Surrogate-model predictions

crystal	theory	remark	result
cubic Ba3SnO(111)/cubic Li2Te(111)	estimated r2SCAN+rVV10	this method failed a lab check: work of separation	ideal work of separation (W_sep) 0.92 J m-2
antifluorite Rh2P(100)/C15 YRh2(111)	estimated r2SCAN+rVV10	-	ideal work of separation (W_sep) 4.21 J m-2
oP10-CrB4(100)/tetragonal CuInSe2(103)	estimated r2SCAN+rVV10	this method failed a lab check: work of separation	ideal work of separation (W_sep) 2.82 J m-2
CoAl(110)–HfSiO4(100) interface	estimated r2SCAN+rVV10	this method failed a lab check: a work of adhesion's change between two substrates	separation work 0.92 J m-2
hexagonal YCu5(0001)/β-Mo2N(001)	estimated r2SCAN+rVV10	-	ideal work of separation (W_sep) 3.21 J m-2
TiSi2(010) [Fddd]/fcc Au(111)	estimated r2SCAN+rVV10	-	ideal work of separation (W_sep) 2.47 J m-2
trirutile MgTa2O6(100)/rhombohedral B(10-11)	estimated r2SCAN+rVV10	-	ideal work of separation (W_sep) 2.15 J m-2
Fm-3m Pt(111) on Cmc21 Al4CO4(110)	estimated r2SCAN+rVV10	this method failed a lab check: work of separation	ideal work of separation (W_sep) 1.14 J m-2
stannite Ag2ZnSnS4(001)/cubic FeS2(100)	estimated r2SCAN+rVV10	-	ideal work of separation (W_sep) 0.74 J m-2
Fm-3m Al(100) on Immm Na2PtO2(010)	estimated r2SCAN+rVV10	this method failed a lab check: work of separation	ideal work of separation (W_sep) 1.05 J m-2
Pm-3m ScAl3(110) on Pnnm OsSb2(010)	estimated r2SCAN+rVV10	this method failed a lab check: work of separation	ideal work of separation (W_sep) 1.92 J m-2
R-3m NaScO2(10-14) on F-43m GaP(110)	estimated r2SCAN+rVV10	-	ideal work of separation (W_sep) 0.46 J m-2
Fm-3m ScAs(100) on Cmcm CaAg(001)	estimated r2SCAN+rVV10	-	ideal work of separation (W_sep) 1.31 J m-2
Ni(111)–Sc-terminated ScB2(0001) interface	estimated r2SCAN+rVV10	this method has passed no lab check, and failed one on pairs that react	separation work 4.52 J m-2
α-CdP2(010)/tetragonal AgYTe2(001)	estimated r2SCAN+rVV10	-	ideal work of separation (W_sep) 0.56 J m-2
Fm-3m YH2(110) on Pm-3m SrTl(110)	estimated r2SCAN+rVV10	-	ideal work of separation (W_sep) 1.2 J m-2
tetragonal Ta2Se(001)/cubic V3Sb(100)	estimated r2SCAN+rVV10	-	ideal work of separation (W_sep) 1.72 J m-2
tetragonal CuAl2(211)/cubic LaN(100)	estimated r2SCAN+rVV10	this method failed a lab check: work of separation	ideal work of separation (W_sep) 1.93 J m-2
orthorhombic PtGe2(010)/hexagonal LiPd(10-11)	estimated r2SCAN+rVV10	-	ideal work of separation (W_sep) 2.37 J m-2
cubic LaSn3(110)/δ-Ni2Si(100)	estimated r2SCAN+rVV10	-	ideal work of separation (W_sep) 2.55 J m-2
NaTl-type LiGa(100)/tetragonal Mo3B2(100)	estimated r2SCAN+rVV10	-	ideal work of separation (W_sep) 3.39 J m-2
Fm-3m Al(110) on Fm-3m AgBr(110)	estimated r2SCAN+rVV10	this method failed a lab check: work of separation	ideal work of separation (W_sep) 1.05 J m-2
hexagonal MnTe(10-12)/tetragonal CaMoO4(101)	estimated r2SCAN+rVV10	-	ideal work of separation (W_sep) 0.59 J m-2
monoclinic Pt3Si(11-1)/Cu3Au-type PaIr3(100)	estimated r2SCAN+rVV10	-	ideal work of separation (W_sep) 4.08 J m-2
P-31m PbSb2O6(10-11) on P2/c InTaO4(010)	estimated r2SCAN+rVV10	-	ideal work of separation (W_sep) 1.39 J m-2
fluorite-type PtIn2(111)/hexagonal Sr3GaN3(0001)	estimated r2SCAN+rVV10	this method failed a lab check: work of separation	ideal work of separation (W_sep) 1.64 J m-2
hexagonal TaB2(10-12)/chalcopyrite AgGaTe2(110)	estimated r2SCAN+rVV10	this method failed a lab check: work of separation	ideal work of separation (W_sep) 2.05 J m-2
ferroelectric orthorhombic ZrO2(110)/vacancy-ordered double perovskite Cs2ZrCl6(110)	estimated r2SCAN+rVV10	-	ideal work of separation (W_sep) 0.43 J m-2
TiN(001)–Ta-terminated TaB2(0001) interface	estimated r2SCAN+rVV10	this method has passed no lab check, and failed one on pairs that react	separation work 2.78 J m-2
trigonal La2O3(01-11)/orthorhombic Ge2ON2(110)	estimated r2SCAN+rVV10	-	ideal work of separation (W_sep) 2.04 J m-2
Fm-3m NiSi2(111) on Pm-3m TiIr3(100)	estimated r2SCAN+rVV10	-	ideal work of separation (W_sep) 4.59 J m-2
cubic ZnAl2O4(100)/cubic GaAs(100)	estimated r2SCAN+rVV10	-	ideal work of separation (W_sep) 2.21 J m-2